the interface between GaPt and amorphous HfO2 was studied in ML-DFT (r2SCAN) (remark: a learned potential made the glass), where its unrelaxed work of separation equals 1.25 J/m². the interface between crystalline Ni3Ta and amorphous HfSiO4 was studied in ML-DFT (r2SCAN) (remark: a learned potential made the glass), where its unrelaxed work of separation equals 1.97 J/m². Within ML-DFT (r2SCAN), CdZn on amorphous HfSiO4 (remark: a learned potential made the glass) is found to have a unrelaxed work of separation of 0.35 J/m². Within ML-DFT (r2SCAN), the interface between crystalline HfVN2 and amorphous ZrO2 (remark: a learned potential made the glass) is found to have a unrelaxed work of separation of 2.59 J/m². Within ML-DFT (r2SCAN), the interface between Ba3Ca and amorphous Al2O3 (remark: a learned potential made the glass) is found to have a unrelaxed work of separation of 2.54 J/m². Within ML-DFT (r2SCAN), the interface between crystalline Nb3Ru and amorphous HfSiO4, with 7 O/nm² at the interface (remark: a learned potential made the glass) is found to have a unrelaxed work of separation of 1.71 J/m². Within ML-DFT (r2SCAN), the interface between Pb3Bi and amorphous HfO2, with 4.5 O/nm² at the interface (remark: a learned potential made the glass) is found to have a unrelaxed work of separation of 2.41 J/m². PtSb on amorphous HfSiO4 was studied in ML-DFT (r2SCAN) (remark: a learned potential made the glass), where its unrelaxed work of separation equals 0.10 J/m². crystalline NbIr on amorphous Al2O3 with 7 O/nm² between them was studied in ML-DFT (r2SCAN) (remark: a learned potential made the glass), where its unrelaxed work of separation equals 2.62 J/m². Within ML-DFT (r2SCAN), largely disordered Ni3Hf on amorphous ZrO2 with 4.5 O/nm² between them (remark: a learned potential made the glass) is found to have a unrelaxed work of separation of 4.01 J/m². Within ML-DFT (r2SCAN), Mg3Sb on amorphous Al2O3 (remark: a learned potential made the glass) is found to have a unrelaxed work of separation of 1.66 J/m². Within ML-DFT (r2SCAN), the interface between Co3Al and amorphous SiO2 (remark: a learned potential made the glass) is found to have a unrelaxed work of separation of 0.89 J/m². the interface between crystalline Ta3HfC4 and amorphous ZrO2 was studied in ML-DFT (r2SCAN) (remark: a learned potential made the glass), where its unrelaxed work of separation equals 2.16 J/m². crystalline Zr3MoC4 on amorphous ZrO2 with 2 O/nm² between them was studied in ML-DFT (r2SCAN) (remark: a learned potential made the glass), where its unrelaxed work of separation equals 4.08 J/m². the interface between crystalline NbVC2 and amorphous SiO2 was studied in ML-DFT (r2SCAN) (remark: a learned potential made the glass), where its unrelaxed work of separation equals 0.66 J/m². Within ML-DFT (r2SCAN), the interface between V3Bi and amorphous ZrO2, with 4.5 O/nm² at the interface (remark: a learned potential made the glass) is found to have a unrelaxed work of separation of 2.35 J/m².